ML-r2SCAN meta-GGA predicts that trigonal Li$_3$Ge$_2$Ir$_6$Rh$_2$ (space group #164) has an ω$_p$ of 6.3 eV. ML-r2SCAN meta-GGA gives tetragonal YFePd$_2$ (space group #123) an ω$_p$ of 4.0 eV. ML-r2SCAN meta-GGA gives AgPS (space group Pnma) an ω$_p$ of 0.6 eV. ML-r2SCAN meta-GGA predicts that triclinic Al$_8$NSe$_3$S$_3$ (space group #2) has an ω$_p$ of 2.6 eV. ML-r²SCAN, from the Fermi surface gives rhombohedral Y$_2$MnAl$_3$ (space group #166) an average Drude plasma frequency of 3.4 eV. ML-r2SCAN meta-GGA gives orthorhombic SrZn$_2$ (space group #74) an ω$_p$ of 3.9 eV. ML-r2SCAN meta-GGA predicts that Y2Ge (space group P-62m) has an ω$_p$ of 1.8 eV. ML-r²SCAN+rVV10 gives rhombohedral Bi$_3$MnSe$_6$ (space group #146) an ω$_p$ of 1.2 eV. ML-r2SCAN meta-GGA predicts that orthorhombic LaIr$_2$Ga$_3$ (space group #63) has an ω$_p$ of 3.8 eV. ML-r2SCAN meta-GGA gives tetragonal Mn$_3$Zn$_2$Cr$_{18}$Fe$_5$ (space group #123) an ω$_p$ of 2.2 eV. ML-r2SCAN meta-GGA predicts that YTaNb2C4 (space group P2/m) has an ω$_p$ of 5.1 eV. ML-r2SCAN meta-GGA predicts that Ca3Y3Er2Zn24Au3 (space group P4mm) has an ω$_p$ of 4.1 eV.